{"formula": "bastnäsite lanthanum fluorocarbonate", "xc": "ML-HSE06", "ε∞": 3.00}
{"formula": "Ba5SnTe6", "sg": "C2/m", "case": "Sn on Te's site", "xc": "ML-HSE06", "remark": "further charges may be stable", "(0/-) level relative to the valence band maximum [eV]": 1.44}
{"formula": "Mo", "sg": "Im-3m", "case": "dilute Sn solute", "xc": "ML-r²SCAN", "ΔH_sol (elemental solute reference) [eV]": 0.58}
{"formula": "Sm2O2S(0001) [P-3m1] covered by NaHoS2(10-14) [R-3m]", "xc": "ML-r2SCAN+rVV10", "remark": "this method failed a lab check", "interface separation energy [J/m²]": 1.02}
{"formula": "amorphous 69.2SiO2·20.9ZrO2·9.9Al2O3", "xc": "ML-r2SCAN+rVV10", "remark": "a learned potential made the glass", "modulus of elasticity in tension [GPa]": 76}
{"formula": "Mn3Cu2Pd10Au5", "sg": "C2/m", "xc": "ML-r²SCAN", "estimated band gap [eV]": 0.00}
{"formula": "amorphous 73.9Nb2O5·26.1SrO", "xc": "ML-r2SCAN+rVV10", "remark": "a learned potential made the glass", "density [g/cm^3]": 4.36}
{"formula": "β-Al1.5Ga0.5O3/β-Al1.25Ga0.75O3 on β-Al0.75In0.5Ga0.75O3(−201)", "xc": "an ML model of a dielectric-dependent hybrid+SOC", "remark": "this method failed a lab check", "band offset VBM(first layer) − VBM(second layer) [eV]": -0.08}